Predictions of a model fitted to DFT for real and hypothetical materials:

ML-r2SCAN+rVV10 predicts that LuIr2(111)/Nd2S3(101) (remark: this method failed a lab check) has an interface separation energy of 2.14 J m⁻².